| crystal | space group | system | theory | result |
|---|---|---|---|---|
| Cd$_2$MnO$_4$(101) surface | No. 139 | from the bulk band edges | ML-r²SCAN+U | ionization potential 5.71 eV |
| Ga2OSe2 | C2/m | - | ML-r²SCAN | hole mass 1.06 m_e |